Surrogate-model predictions

With ML-predicted HSE06, we obtain for a defect pair of a zinc-for-gallium substitution and a silicon-for-nitrogen substitution (Zn_{Ga}–Si_{N}) in wurtzite gallium(III) nitride an E_bind for (Si_{N}-Zn_{Ga}) (q = -1) from Si_{N} (q = 0) + Zn_{Ga} (q = -1) (energy released on pairing) of 0.5 eV.